Estimates for ideal, clean interfaces

We ran ML-r2SCAN+rVV10 on the CoSn(10-10) [P6/mmm]/niobium diboride (0001) [P6/mmm] interface and found that its work of separation is 4.5 J/m².